Machine-learning estimates, not calculations

1. P-3m1 Tm2O2S(0001)/P-3m1 BaMg2Bi2(0001) interface: surrogate r2SCAN+rVV10 interface separation energy 0.94 J/m2
2. P4/mmm MnPt(001)/Fd-3m LaPt2(111) interface: surrogate r2SCAN+rVV10 interface separation energy 3.01 J/m2
3. lithiophosphate-type Li3PO4(110)/Pt(001) interface: surrogate r2SCAN+rVV10 (remark: this method failed a lab check: a work of adhesion's change between two substrates) work of interfacial separation per unit area 0.65 J/m2
4. Pm-3m ThRh3(110) on P-1 Nb2Se9(001): surrogate r2SCAN+rVV10 (remark: this method failed a lab check: work of separation) interface separation energy 2.34 J/m2
5. Cmcm SrSn(111) on Pnma CaSnO3(100): surrogate r2SCAN+rVV10 (remark: this method failed a lab check: work of separation) interface separation energy 1.61 J/m2
6. I4/mcm Co2B(110) on I4/mmm In(110): surrogate r2SCAN+rVV10 interface separation energy 3.14 J/m2
7. Fd-3m PrPt2(110)/I4/mmm WSi2(001) interface: surrogate r2SCAN+rVV10 interface separation energy 3.57 J/m2
8. Im-3m Cr(100)/Pnma Ba3GeO(010) interface: surrogate r2SCAN+rVV10 (remark: this method failed a lab check: work of separation) interface separation energy 0.85 J/m2
9. P-3m1 MgBe2N2(0001)/I41/amd YPO4(110) interface: surrogate r2SCAN+rVV10 interface separation energy 0.92 J/m2
10. rock salt-type MgO(110)/Zn(0001) interface: surrogate r2SCAN+rVV10 (remark: this method failed a lab check: a work of adhesion's change between two substrates) work of interfacial separation per unit area 1.47 J/m2
11. P63/mmc Ti3Al(0001)/Cmcm Ta3N5(110) interface: surrogate r2SCAN+rVV10 (remark: this method failed a lab check: work of separation) interface separation energy 3.42 J/m2
12. Ca-terminated orthorhombic perovskite-type CaSnO3(010)/CuZn(110) interface: surrogate r2SCAN+rVV10 (remark: this method failed a lab check: a work of adhesion's change between two substrates) work of interfacial separation per unit area 0.96 J/m2
13. I-42d ZnSnAs2(110) on Pnma Sr3GeO(100): surrogate r2SCAN+rVV10 interface separation energy 1.29 J/m2
14. P4/nmm InBi(001)/P63/mmc Ru(0001) interface: surrogate r2SCAN+rVV10 interface separation energy 2.21 J/m2
15. Fd-3m HfMo2(110)/Pm-3m TiRu(111) interface: surrogate r2SCAN+rVV10 interface separation energy 5.26 J/m2
16. scheelite-type HfGeO4(001)/Pb(001) interface: surrogate r2SCAN+rVV10 (remark: this method failed a lab check: a work of adhesion's change between two substrates) work of interfacial separation per unit area 0.44 J/m2
17. P-3m1 MgBr2(0001)/R-3m RbSmSe2(10-14) interface: surrogate r2SCAN+rVV10 interface separation energy 0.22 J/m2
18. Fm-3m SrF2(111) on R-3m Ba3P2O8(0001): surrogate r2SCAN+rVV10 interface separation energy 0.34 J/m2
19. P63/mmc Cd(0001)/Cc Ga2Se3(010) interface: surrogate r2SCAN+rVV10 (remark: this method failed a lab check: work of separation) interface separation energy 0.58 J/m2
20. P4/nmm HfSiS(001)/Fm-3m Na2Te(110) interface: surrogate r2SCAN+rVV10 (remark: this method failed a lab check: work of separation) interface separation energy 0.3 J/m2
21. rutile-type IrO2(110)/Sr(111) interface: surrogate r2SCAN+rVV10 (remark: this method has passed no lab check, and failed one on pairs that react) work of interfacial separation per unit area 3.53 J/m2
22. I4/mcm Mo2B(001)/P63/mmc Ta2GaC(0001) interface: surrogate r2SCAN+rVV10 interface separation energy 5.45 J/m2
23. P63mc AlN(10-10)/R-3 Y6WO12(01-12) interface: surrogate r2SCAN+rVV10 interface separation energy 1.98 J/m2
24. P6/mmm ThIr5(11-21)/Im-3m Mo(110) interface: surrogate r2SCAN+rVV10 interface separation energy 4.97 J/m2